Q: What does ML-r2SCAN give for a-SiSrTiON (22 at.% Si, 14.1 at.% Sr, 5.4 at.% Ti, 38.1 at.% O and 20.5 at.% N) (remark: a learned potential made the glass)?
A: The estimated band gap including tail states is 2.4 eV.

Task: estimate the ML-HSE06 result for amorphous silicon magnesium oxide (Mg/(Si+Mg) = 0.07) (remark: a learned potential made the glass).
Answer: estimated band gap including tail states 6.0 eV

Task: estimate the ML-HSE06 result for amorphous Sr35Mg34Al31 oxide (remark: a learned potential made the glass).
Answer: estimated band gap including tail states 4.5 eV

Task: estimate the ML-HSE06 result for amorphous Mg44Si21Ta18Al17 oxide (remark: a learned potential made the glass).
Answer: estimated band gap including tail states 5.2 eV

Task: estimate the ML-HSE06 result for amorphous silicon aluminum oxide (Al/(Si+Al) = 0.2) (remark: a learned potential made the glass).
Answer: estimated band gap including tail states 6.1 eV

Q: What does ML-r²SCAN+D3 give for a-Al–Ge–Se (6 at.% Al, 24 at.% Ge and 70 at.% Se) (remark: a learned potential made the glass)?
A: The estimated bandgap energy with band tails omitted is 1.7 eV.

Q: What does ML-r2SCAN give for a-SiScTiAlON (21.6 at.% Si, 10.2 at.% Sc, 3.9 at.% Ti, 3.5 at.% Al, 38.9 at.% O and 21.9 at.% N) (remark: a learned potential made the glass)?
A: The estimated band gap including tail states is 2.3 eV.

Q: What does ML-HSE06 give for a-Ge–As–Se (5 at.% Ge, 48 at.% As and 47 at.% Se) (remark: a learned potential made the glass)?
A: The estimated bandgap energy with band tails omitted is 2.1 eV.

Task: estimate the ML-r²SCAN+D3 result for a-Si–As–S (23 at.% Si, 29 at.% As and 48 at.% S) (remark: a learned potential made the glass).
Answer: estimated bandgap energy with band tails omitted 2.3 eV

Q: What does ML-HSE06 give for amorphous Si58Sr37Y5 oxide (remark: a learned potential made the glass)?
A: The estimated band gap including tail states is 5.4 eV.

Task: estimate the ML-r²SCAN+D3 result for a-Si–As–Se (5 at.% Si, 36 at.% As and 59 at.% Se) (remark: a learned potential made the glass).
Answer: estimated bandgap energy with band tails omitted 1.8 eV

Task: estimate the ML-HSE06 result for amorphous silicon lanthanum oxide (La/(Si+La) = 0.41) (remark: a learned potential made the glass).
Answer: estimated band gap including tail states 5.8 eV

Task: estimate the ML-HSE06 result for a-Al–Ge–Te–Se (10 at.% Al, 31 at.% Ge, 47 at.% Te and 12 at.% Se) (remark: a learned potential made the glass).
Answer: estimated bandgap energy with band tails omitted 1.5 eV

Q: What does ML-r2SCAN give for a-AlSiTaON (15.4 at.% Al, 12.1 at.% Si, 9.1 at.% Ta, 50.1 at.% O and 13.3 at.% N) (remark: a learned potential made the glass)?
A: The estimated band gap including tail states is 2.9 eV.

Task: estimate the ML-HSE06 result for amorphous Ge19Si19Ga6Se34Te22 (remark: a learned potential made the glass).
Answer: estimated bandgap energy with band tails omitted 1.9 eV

Task: estimate the ML-HSE06 result for amorphous silicon aluminum lanthanum oxide (Al/(Si+Al+La) = 0.08, La/(Si+Al+La) = 0.07) (remark: a learned potential made the glass).
Answer: estimated band gap including tail states 5.9 eV